# Output of a DFT surrogate for materials that may not exist (not calculations)

We ran ML-DFT (r2SCAN) on Y2NbS (space group R-3m, No. 166) (remark: probably metallic, and in good metals electrons carry most of the heat) and found that its minimum lattice thermal conductivity is 0.702 W/(m K).
We ran ML-r2SCAN+rVV10 on In4PbHo3 (space group I4/mcm, No. 140) (remark: probably metallic, and in good metals electrons carry most of the heat) and found that its minimum lattice thermal conductivity is 0.453 W/(m K).
We ran ML-DFT (r2SCAN) on Au7Ge (space group Fm-3m, No. 225) (remark: probably metallic, and in good metals electrons carry most of the heat) and found that its minimum lattice thermal conductivity is 0.400 W/(m K).
We ran ML-DFT (r2SCAN) on ScNiS4Ge2 (space group R-3m, No. 166) (remark: probably metallic, and in good metals electrons carry most of the heat) and found that its minimum lattice thermal conductivity is 0.85 W/(m K).
When SrCa10LaZn12 (space group Cmmm, No. 65) is calculated with ML-DFT (r2SCAN) (remark: probably metallic, and in good metals electrons carry most of the heat), the minimum lattice thermal conductivity is 0.585 W/(m K).
We ran ML-DFT (r2SCAN) on Mg3Sc2InRh18 (space group P-3, No. 147) (remark: probably metallic, and in good metals electrons carry most of the heat) and found that its minimum lattice thermal conductivity is 1.03 W/(m K).
We ran ML-DFT (r2SCAN) on Nd2In2P2AuO2 (space group I-4m2, No. 119) (remark: probably metallic, and in good metals electrons carry most of the heat) and found that its minimum lattice thermal conductivity is 0.634 W/(m K).
We ran ML-DFT (r2SCAN) on NaLiNb2F12 (space group P2/c, No. 13) and found that its minimum lattice thermal conductivity is 0.716 W/(m K).
When Co3CrO8 (space group Cc, No. 9) is calculated with ML-r2SCAN+U, the minimum lattice thermal conductivity is 1.79 W/(m K).
When Sr6PdAl (space group I4/mmm, No. 139) is calculated with ML-DFT (r2SCAN) (remark: probably metallic, and in good metals electrons carry most of the heat), the minimum lattice thermal conductivity is 0.313 W/(m K).
We ran ML-DFT (r2SCAN) on NbSbO4 (space group Pnna, No. 52) and found that its minimum lattice thermal conductivity is 0.99 W/(m K).
When LaMgRuAs2 (space group I-4m2, No. 119) is calculated with ML-DFT (r2SCAN) (remark: probably metallic, and in good metals electrons carry most of the heat), the minimum lattice thermal conductivity is 0.652 W/(m K).
We ran ML-r2SCAN+rVV10 on In9Sb2AsS18 (space group I4mm, No. 107) and found that its minimum lattice thermal conductivity is 0.499 W/(m K).
When Mg6Rh2Cu (space group P-3m1, No. 164) is calculated with ML-DFT (r2SCAN) (remark: probably metallic, and in good metals electrons carry most of the heat), the minimum lattice thermal conductivity is 0.832 W/(m K).
When Mn3Fe2W(TaO4)6 (space group P1, No. 1) is calculated with ML-r2SCAN+U, the minimum lattice thermal conductivity is 1.25 W/(m K).
We ran ML-DFT (r2SCAN) on Pd6PtSb2 (space group P-62m, No. 189) (remark: probably metallic, and in good metals electrons carry most of the heat) and found that its minimum lattice thermal conductivity is 0.622 W/(m K).
We ran ML-DFT (r2SCAN) on Ca12Al7O (space group R-3) (remark: probably metallic, and in good metals electrons carry most of the heat) and found that its minimum lattice thermal conductivity is 0.738 W/(m K).
We ran ML-r2SCAN+U+rVV10 on W2OCl8 (space group P-1, No. 2) and found that its minimum lattice thermal conductivity is 0.367 W/(m K).
When NaY(SeO3)Cl2 (space group P-1, No. 2) is calculated with ML-DFT (r2SCAN), the minimum lattice thermal conductivity is 0.642 W/(m K).
We ran ML-DFT (r2SCAN) on Co2Ir3Pd4Pt (space group P4/mmm, No. 123) (remark: probably metallic, and in good metals electrons carry most of the heat) and found that its minimum lattice thermal conductivity is 0.95 W/(m K).
When Fe3AlO (space group Cmcm, No. 63) is calculated with ML-DFT (r2SCAN) (remark: probably metallic, and in good metals electrons carry most of the heat), the minimum lattice thermal conductivity is 1.37 W/(m K).
We ran ML-r2SCAN+rVV10 on C16H6F10Sb2 (space group I-4m2) and found that its minimum lattice thermal conductivity is 0.639 W/(m K).
We ran ML-DFT (r2SCAN) on AgScSeO (space group C2/m) and found that its minimum lattice thermal conductivity is 0.720 W/(m K).
We ran ML-DFT (r2SCAN) on Y3RhPt2GaPd2 (space group Amm2, No. 38) (remark: probably metallic, and in good metals electrons carry most of the heat) and found that its minimum lattice thermal conductivity is 0.634 W/(m K).